Task: estimate the ML-r2SCAN+rVV10 result for Ba₈In₂Pd intermetallic [C2/m, no. 12].
Answer: cohesive energy per atom 2.81 eV/atom